compound & space group & system & method & remark & result \\
\hline
SnS$_2$ monolayer in contact with In (101) & - & - & ML-r2SCAN+rVV10 with HSE06 band edges & this method failed a lab check & Schottky barrier height for electrons 0.16 eV \\
intermetallic Ti$_4$Au$_4$Hg & P4/nmm, no. 129 & (001) surface plane & an ML model of the study of adsorption in HSE06 (starting from r2SCAN's structures) & - & HSE06 adsorption energy of CO -0.26 eV \\
cesium niobium vanadium oxide (CsNbV$_2$O$_8$) & P2$_1$/m, no. 11 & - & ML-HSE & - & high-frequency dielectric constant 3.55 \\
a-Zr$_{0.58}$Te$_{0.17}$La$_{0.13}$Si$_{0.12}$O$_{1.94}$ & - & - & ML-r²SCAN & a learned potential made the glass & dielectric constant κ (static) 19.2 \\